# Estimates from a network trained on simulations for materials that may not exist

ML-r²SCAN run on C impurity in W at T = 800 K finished: Gibbs free energy of grain boundary segregation = -2.80 eV
ML-r²SCAN run on Cd in Ir at 650 K finished: Gibbs free energy of grain boundary segregation = -0.81 eV
ML-r²SCAN run on Ga impurity in W at T = 400 K finished: Gibbs free energy of grain boundary segregation = -1.02 eV
ML-r²SCAN run on Pb impurity in Au at T = 750 K finished: Gibbs free energy of grain boundary segregation = -0.45 eV
ML-r²SCAN run on W impurity in Pt at T = 550 K finished: Gibbs free energy of grain boundary segregation = -0.04 eV
ML-r²SCAN run on P impurity in Mo at T = 700 K finished: Gibbs free energy of grain boundary segregation = -1.78 eV
ML-r²SCAN run on Sb impurity in W at T = 700 K finished: Gibbs free energy of grain boundary segregation = -1.83 eV
ML-r²SCAN run on Ba impurity in Ta at T = 450 K finished: Gibbs free energy of grain boundary segregation = -1.71 eV
ML-r²SCAN run on Sb impurity in Cu at T = 800 K finished: Gibbs free energy of grain boundary segregation = -0.71 eV
ML-r²SCAN run on P impurity in Al at T = 750 K finished: Gibbs free energy of grain boundary segregation = -0.57 eV
ML-r²SCAN run on Mo in an hcp Co matrix (T = 550 K) finished: Gibbs free energy of grain boundary segregation = -0.25 eV
ML-r²SCAN run on Se in Pd at 850 K finished: Gibbs free energy of grain boundary segregation = -0.69 eV
ML-r²SCAN run on Te in Ir at 600 K finished: Gibbs free energy of grain boundary segregation = -1.33 eV
ML-r²SCAN run on Ca impurity in Rh at T = 450 K finished: Gibbs free energy of grain boundary segregation = -1.27 eV
ML-r²SCAN run on Ba impurity in Au at T = 750 K finished: Gibbs free energy of grain boundary segregation = -1.60 eV
ML-r²SCAN run on Ir impurity in Al at T = 450 K finished: Gibbs free energy of grain boundary segregation = -0.63 eV